Estimated by a model fitted to DFT

At the ML-HSE06 level, Te on the O site next to Te in place of one O atom in alpha-Al2O3 in R-3c shows a binding energy, neutral complex from neutral partners of 0.52 eV.

According to ML-HSE06, a nearest-neighbor pair of an extra, interstitial H atom and N substituting for Sb in zinc-blende GaSb in F-43m has an association energy for N_Sb(0) + H_i(-1) → N_Sb–H_i(-1) of 1.27 eV.

According to estimated HSE06, the 1NN complex of substitutional Ga on the P site with substitutional S on the P site in zinc-blende InP has a binding energy (positive if they attract) (between neutral defects) of 0.93 eV.

According to ML-HSE06, a nitrogen atom at an interstitial site next to a nitrogen atom at an interstitial site in β-Ga2O3 has a reaction energy gain for N_i(-1) + N_i(-1) → N_i–N_i(-2) of 0.49 eV.

At the ML-HSE06 level, the Mg_Sn-Mg_Sn complex in α-SnO in P4/nmm shows a binding energy when E_F lies at the conduction band's bottom of -0.06 eV.

At the ML-estimated HSE06 level, substitutional Zr on the Sn site immediately neighbouring Nb substituting for Sn in rutile SnO2 in P42/mnm shows a binding energy (positive if they attract) (Nb_Sn(+1) + Zr_Sn(0) → Nb_Sn–Zr_Sn(+1)) of 0.17 eV.

According to estimated HSE06, O at an interstitial site paired with the Bi-on-Ge substitution at nearest-neighbour distance in SiGe, ordered as zinc blende (the real alloy is random) has a stabilization energy of the pair in Bi_Ge(+1) + O_i(0) → Bi_Ge–O_i(+1) of 0.03 eV.

At the ML-estimated HSE06 level, Te on N's site next to interstitial Be in wurtzite GaN shows a pair binding energy for a Fermi level at the valence band's top of -1.05 eV.

At the surrogate HSE06 level, a nearest-neighbor pair of Zn in place of one Si atom and O replacing a N atom in orthorhombic Si2N2O shows a binding energy of the complex formed via O_N(+1) + Zn_Si(-2) → O_N–Zn_Si(-1) of 2.95 eV.

According to ML-predicted HSE06, the Co_i-Fe_i complex in diamond cubic Si has an energy gain upon Co_i(+1) + Fe_i(0) → Co_i–Fe_i(+1) of 0.28 eV.

According to estimated HSE06, the La_Zr-N_i pair in baddeleyite (ZrO2) has a defect-pair binding energy for La_Zr(-1) + N_i(+2) → La_Zr–N_i(+1) of 0.79 eV.

At the ML-estimated HSE06 level, an extra C atom between lattice sites paired with a vacancy left by a missing N atom at nearest-neighbour distance in wurtzite AlN shows a binding energy when E_F lies at the valence band's top of -2.33 eV.

At the estimated HSE06 level, magnesium substituting for molybdenum next to a sodium interstitial in 2H-MoS2 shows an energy lowering upon pairing, Mg_Mo(-2) + Na_i(+1) → Mg_Mo–Na_i(-1) of 1 eV.

At the ML-predicted HSE06 level, one Mn atom in an interstitial position immediately neighbouring As substituting for Ga in cubic GaAs shows a binding energy (positive if they attract) (As_Ga(+1) + Mn_i(+1) → As_Ga–Mn_i(+2)) of 0.36 eV.

At the ML-predicted HSE06 level, a nearest-neighbor pair of a F interstitial and Zn replacing a Zr atom in HfZrO4 in Pc (an ordered alloy) shows a binding energy (positive if they attract) (Zn_Zr(-4) + F_i(-1) → Zn_Zr–F_i(-5)) of 0.13 eV.

At the ML-predicted HSE06 level, P at a site normally held by Hf next to In on the Hf sublattice in monoclinic HfO2 in P21/c shows a charge-conserving binding energy for In_Hf(-1) + P_Hf(-1) → In_Hf–P_Hf(-2) of 0.05 eV.

According to ML-predicted HSE06, Ba occupying one Zn site as a nearest neighbour of As substituting for O in crystalline InGaZnO4, with Ga and Zn ordered in rows has a binding energy for all-neutral constituents of 0.21 eV.

At the ML-HSE06 level, a vacancy left by a missing O atom and As occupying one O site side by side in Cu2O in Pn-3m shows a Fermi-level-dependent binding energy at mid-gap of 0.3 eV.

At the surrogate HSE06 level, Cl on As's site next to interstitial F in In0.5Ga0.5As, with In and Ga in alternate (001) planes (the real alloy is mostly random) shows a binding energy (positive if they attract) (Fermi level at mid-gap) of 1.06 eV.

According to ML-HSE06, the Cl_Si-P_C complex in 3C-SiC has a binding energy (positive if they attract) (Fermi level at the conduction band's bottom) of 1.55 eV.

At the estimated HSE06 level, vanadium (V, which isn't a vacancy) on C's site next to interstitial C in C in Fd-3m shows an association energy (Fermi level at the conduction band minimum, energy released on pairing) of 3.31 eV.

At the ML-HSE06 level, a K_Si substitution paired with niobium replacing a silicon atom in quartz (SiO2) in P3221 shows a pair binding energy (K_Si(-1) + Nb_Si(+1) → K_Si–Nb_Si(0)) of 2.14 eV.

According to surrogate HSE06, a N interstitial beside Ta replacing a Ga atom in zinc-blende GaP has a complex binding energy, Ta_Ga(0) + N_i(-1) → Ta_Ga–N_i(-1) of 0.76 eV.

At the surrogate HSE06 level, N on O's site next to Si on O's site in bixbyite Y2O3 shows a binding energy of the pair in charge state 0 of 1.86 eV.

At the estimated HSE06 level, the nearest-neighbour configuration of an extra H atom between lattice sites and an interstitial Cu atom in bixbyite In2O3 shows a binding energy when E_F lies at mid-gap of -0.29 eV.

According to ML-estimated HSE06, Ga on Mg's site next to interstitial Li in rock-salt MgO has a pair binding energy at total charge +2 of -0.35 eV.

At the ML-estimated HSE06 level, the Ga_Ge-Mg_Ge complex in rutile GeO2 shows a binding energy (attraction positive) for Ga_Ge(-1) + Mg_Ge(-1) → Ga_Ge–Mg_Ge(-2) of -0.15 eV.

According to ML-estimated HSE06, substitutional In on the W sublattice paired with Sr in place of one W atom in 2H-WSe2 has a pair binding energy at total charge -3 of -0.22 eV.

At the estimated HSE06 level, a complex of a sulfur vacancy and a chlorine atom at an interstitial site in 2H-WS2 in P63/mmc shows a defect-pair binding energy for v_S(0) + Cl_i(0) → v_S–Cl_i(0) of 1.89 eV.

At the ML-estimated HSE06 level, a nearest-neighbor pair of silicon substituting for boron and a hafnium atom occupying a boron site in hexagonal BN shows a stabilization energy of the pair in Hf_B(+1) + Si_B(0) → Hf_B–Si_B(+1) of 0.6 eV.

According to ML-predicted HSE06, a vacancy of O next to interstitial Cl in rhombohedral LaAlO3 in R-3c has a binding energy (positive if they attract) (Fermi level at the valence band's top) of 0.33 eV.

At the ML-predicted HSE06 level, a beryllium atom occupying a lanthanum site next to nitrogen on the oxygen site in hexagonal La2O3 shows a defect-pair binding energy for Be_La(-3) + N_O(-1) → Be_La–N_O(-4) of -0.14 eV.